Rough figures, taken from calculations and perturbed at random.

With exchange and correlation described by approximate r2SCAN meta-GGA, the relative energy of the most stable configuration found at 3.73 Å separation (q = +1, closest pair set to zero) for F on O's site next to Ti on Hf's site in monoclinic HfO2 (P21/c) is about 0.05 eV.
Q: What is the approximate r2SCAN meta-GGA relative energy of the most stable configuration found at 5.45 Å separation (q = -1, closest pair set to zero) for a substitutional Zn atom neighboring a substitutional As atom in Si? A: about 0.79 eV.
As for substitutional Ta on the W site neighboring substitutional Cl on the S site in 2H-WS2 (P63/mmc), the relative energy of the most stable configuration found at 4.6 Å separation (q = 0, closest pair set to zero) with approximate r2SCAN meta-GGA comes out at about 0.18 eV.
In approximate r2SCAN meta-GGA, the relative energy of the most stable configuration found at 4.45 Å separation (q = -3, closest pair set to zero) associated with Ba on Hf's site next to N on O's site in monoclinic HfO2 (P21/c) is -0.4 eV.
With approximate r2SCAN meta-GGA, the relative energy of the most stable configuration found at 3.35 Å separation (q = 0, closest pair set to zero) for substitutional F on the O site neighboring substitutional Al on the Ge site in tetragonal GeO2 is about 0.15 eV.
Modelling substitutional Si on the As site neighboring substitutional S on the As site in GaAs with approximate r2SCAN meta-GGA, one finds that the relative energy of the most stable configuration found at 5.67 Å separation (q = 0, closest pair set to zero) is 0.2 eV.
If approximate r2SCAN meta-GGA is used for a vacant F site neighboring substitutional La on the Ca site in fluorite CaF2 (remark: La_Ca–v_F(+2) is lower with its parts further apart), the resulting relative energy of the most stable configuration found at 4.51 Å separation (q = +2, closest pair set to zero) is -0.9 eV.
Using approximate r2SCAN meta-GGA, we find that the relative energy of the most stable configuration found at 4.27 Å separation (q = -3, closest pair set to zero) for substitutional N on the O site neighboring substitutional Ca on the Zr site in monoclinic ZrO2 (P21/c) is -0.33 eV.
The entry for Ag on Zn's site next to Ga on Zn's site in wurtzite ZnO (P63mc) records the approximate r2SCAN meta-GGA relative energy of the most stable configuration found at 4.56 Å separation (q = 0, closest pair set to zero) as 0.1 eV.
The approximate r2SCAN meta-GGA functional places the relative energy of the most stable configuration found at 4.07 Å separation (q = 0, closest pair set to zero) for N on O's site next to Ta on Hf's site in HfO2 (Pca21) at about 0.63 eV.
